Rough figures, taken from calculations and perturbed at random

{"formula": "SiC", "sg": "P63mc", "case": "interstitial gold diffusion, 4H, charge +1", "xc": "approximate r2SCAN", "kinetic barrier to long-range diffusion (within the (0 0 1) plane) [eV]": 0.71}
{"formula": "CaF2", "sg": "Fm-3m", "case": "La_Ca substitutional defect next to one F atom in an interstitial position", "xc": "approximate HSE06", "remark": "the host may rearrange around La_Ca–F_i(-2); the host may rearrange around La_Ca(-1)", "association energy for La_Ca(-1) + F_i(-1) → La_Ca–F_i(-2) [eV]": -0.37}
{"formula": "cubic Y2O3", "case": "substitutional hafnium on the yttrium sublattice paired with a vacant yttrium site", "xc": "approximate HSE06", "remark": "the host may rearrange around Hf_Y–v_Y(+1)", "location of ε(+1/-2) above the valence band edge [eV]": 1.46}
{"formula": "wurtzite AlN", "case": "Ti_Al substitutional defect as a nearest neighbour of the Si-on-Al substitution", "xc": "approximate HSE06", "binding energy (positive if they attract) (Si_Al(+1) + Ti_Al(-1) + e⁻ → Si_Al–Ti_Al(-1)) [eV]": 0.22}
{"formula": "α-Al2O3", "sg": "R-3c", "case": "O_i interstitial beside substitutional Ge on the Al sublattice", "xc": "approximate HSE06", "energy of the +1/-1 transition below the conduction band bottom [eV]": 3.84}
{"formula": "Hf0.5Zr0.5O2 in hafnia's polar orthorhombic form, with Hf and Zr in alternate (001) planes", "case": "tantalum replacing a hafnium atom paired with an extra, interstitial oxygen atom", "xc": "approximate HSE06", "remark": "the host may rearrange around Ta_Hf–O_i(0)", "binding energy (positive if they attract) (between neutral defects) [eV]": 2.12}
{"formula": "HfO2", "sg": "Pca21", "case": "Be atom at an interstitial site with charge +2, polar orthorhombic", "xc": "approximate r2SCAN", "rate-limiting migration barrier (along [0 0 1]) [eV]": 1.32}
{"formula": "zinc-blende GaP", "case": "complex of O on the P sublattice and O on the P sublattice at nearest-neighbour separation", "xc": "approximate HSE06", "Fermi-level-dependent binding energy at the conduction band's bottom [eV]": 0.45}
{"formula": "wurtzite ZnO", "case": "S on the O sublattice paired with the Cl-on-O substitution at nearest-neighbour distance", "xc": "approximate HSE06", "binding energy of the neutral pair [eV]": 0.03}
{"formula": "diamond cubic Si", "case": "Te_Si-Cl_i pair", "xc": "approximate HSE06", "remark": "Te_Si–Cl_i(+3) is lower with its parts further apart; at or just beyond a band edge in HSE06", "+3/+1 charge-state transition energy above the VBM [eV]": -0.26}
{"formula": "zinc-blende BAs", "case": "1NN complex of a single Si atom replacing As with one Si atom in place of a host B atom", "xc": "approximate HSE06", "binding energy for E_F pinned at the valence band's top [eV]": 0.58}
{"formula": "zinc-blende SiGe", "sg": "F-43m", "case": "nearest-neighbor pair of a hydrogen interstitial and a gallium atom occupying a silicon site, an ordered alloy", "xc": "approximate HSE06", "ε(0/-2) above the valence band maximum [eV]": 1.06}
{"formula": "β-Ga2O3", "case": "Si at a site normally held by Ga paired with In substituting for Ga at nearest-neighbour distance", "xc": "approximate HSE06", "complex binding energy for total charge +1 [eV]": 0.19}
{"formula": "α-SnO", "case": "N on O's site next to Y on Sn's site", "xc": "approximate HSE06", "remark": "N_O–Y_Sn(0) has rearranged away from the named sites", "binding energy (positive if they attract) (between neutral defects) [eV]": 0.56}
{"formula": "bixbyite Sc2O3", "case": "first-neighbour pair formed by the N-on-O substitution and one Si atom in place of a host Sc atom", "xc": "approximate HSE06", "+1/0 ionization level above the VBM [eV]": 2.06}
{"formula": "cubic diamond (C)", "case": "tin atom occupying a carbon site next to substitutional tin on the carbon sublattice", "xc": "approximate HSE06", "remark": "Sn_C–Sn_C(+2) may not be converged", "pair binding energy for a Fermi level at the valence band's top [eV]": -1.27}